ML-r²SCAN gives Ca2Ru2Al (space group Immm) a reflectance (λ = 650 nm) of 54 %. ML-r²SCAN gives BaAg2Sn (space group #166) a reflectance (λ = 650 nm) of 58 %. ML-r²SCAN gives YIn2Ni (space group #38) a reflectance (λ = 650 nm) of 56 %. ML-r²SCAN gives TiCoPdCu (space group #99) a reflectance (λ = 650 nm) of 55 %. ML-r²SCAN+rVV10 predicts that Y7As2P3Se4 (space group Cmcm) has a reflectance (λ = 650 nm) of 27 %. ML-r²SCAN gives HfNi4Al3 (space group P-421m) a reflectance (λ = 650 nm) of 46 %. ML-r²SCAN gives Sr5Cd5Zn2 (space group #12) a reflectance (λ = 650 nm) of 70 %. ML-r²SCAN predicts that PtZnCd (space group #88) has a reflectance (λ = 650 nm) of 69 %. ML-r²SCAN predicts that Al3W3Sn2 (space group #155) has a reflectance (λ = 650 nm) of 48 %. ML-r²SCAN gives Sr3Ga3In8 (space group #71) a reflectance (λ = 650 nm) of 65 %. ML-r²SCAN predicts that Zr3Ni6Be2 (space group #229) has a reflectance (λ = 650 nm) of 67 %. ML-r²SCAN gives Y2Au5B4 (space group #12) a reflectance (λ = 650 nm) of 54 %. ML-r²SCAN gives Tm3Al6Ni9Au (space group #1) a reflectance (λ = 650 nm) of 59 %. ML-r²SCAN gives InRhAgSb2 (space group #119) a reflectance (λ = 650 nm) of 56 %. ML-r²SCAN predicts that PFeBN (space group #129) has a reflectance (λ = 650 nm) of 42 %. ML-r²SCAN predicts that BaCaMg2Si2 (space group P-3m1) has a reflectance (λ = 650 nm) of 47 %. ML-r²SCAN gives Zr2Rh3PtAl2 (space group #156) a reflectance (λ = 650 nm) of 46 %. ML-r²SCAN predicts that La2ZrCr2Si6Pd12 (space group #62) has a reflectance (λ = 650 nm) of 55 %. ML-r²SCAN gives Nb3V2SnPd9Au (space group #123) a reflectance (λ = 650 nm) of 60 %. ML-r²SCAN predicts that Mg3Ni7Ge2 (space group #194) has a reflectance (λ = 650 nm) of 64 %. ML-r²SCAN gives AlCo3 (space group #123) a reflectance (λ = 650 nm) of 59 %. ML-r²SCAN predicts that Ca3Ag3Ru8 (space group #71) has a reflectance (λ = 650 nm) of 61 %. ML-r²SCAN gives Sr3Zn4Ge4 (space group #71) a reflectance (λ = 650 nm) of 47 %. ML-r²SCAN gives Ca2LaTh3P5 (space group #25) a reflectance (λ = 650 nm) of 22 %.